AgIn₂PSe₂ (space group No. 119), Cd(Ag) by ML-HSE06 hybrid DFT (remark: further charges may be stable) => transition level below conduction band (+1/0) 0.0 eV
BaCaMg2Ag2As6 (space group P21), at 300 K by ML-r²SCAN+rVV10 => four phonon percent of heat carrying phonons scattering 11